{"compound": "orthorhombic Lu2Ru2O7", "space_group": "C2221", "method": "ML-HSE06 hybrid DFT", "estimated least direct gap [eV]": 1.59}